Surrogate-model predictions for known or invented materials (not calculations):

Calculations on a (100)-oriented surface of Na2Bi2O5 (space group Imma) with ML-r²SCAN yield an E_vac − E_F of 4.7 eV.